# ML estimates for possibly hypothetical materials (not simulated directly)

VNi2Ga on Ge(001) | ML-r2SCAN | γ_int 0.63 J/m^2
interface of BaTi0.5Ge0.5O3 with BiGaO3, (001) orientation, at the in-plane lattice constant of SrTiO3 | an ML model of a dielectric-dependent hybrid with spin–orbit coupling (remark: this method failed a lab check) | valence band offset Ev(BaTi0.5Ge0.5O3) − Ev(BiGaO3) -0.96 eV
glassy Si-W (42 at.% W, balance Si, 2.564 g/cc) | ML-r²SCAN+rVV10 (remark: a learned potential made the glass) | ΔEf 0.26 eV atom⁻¹
Ag8Te2Se5S5 [Pm] | ML-r²SCAN+rVV10 | ΔHf -0.03 eV atom⁻¹
Ga3AlP4 [P-43m], (100) surface, from the bulk band edges | ML-r²SCAN+rVV10 | E_vac − E_VBM 5.24 eV
CaFeOSe [Pnma], Pt on Ca's site, in the growth that favours it most | ML-r²SCAN with HSE06 band edges (remark: further charges may be stable) | E_form (EF at midgap) 2.09 eV
Mg4ScO5 [R-3m] | ML-HSE06 | predicted bandgap energy 0.00 eV
Rb2SrPbF6 [P21/c] | ML-r²SCAN+U | CBM effective mass 1.14 m_0
In2SiS [I-42d] | ML-r²SCANh | ΔHf -0.30 eV atom⁻¹
InP/In0.4375Al0.5625As on GaAs(110) | ML-HSE06 with spin–orbit coupling (remark: this method failed a lab check) | valence band offset Ev(InP) − Ev(In0.4375Al0.5625As) -0.13 eV
K in the Ag matrix (T = 500 K) | ML-r2SCAN | ΔG_seg at grain boundaries -0.86 eV
LiCs4FeS8 [F-43m] | ML-r²SCAN+U | shear modulus μ 8.2 GPa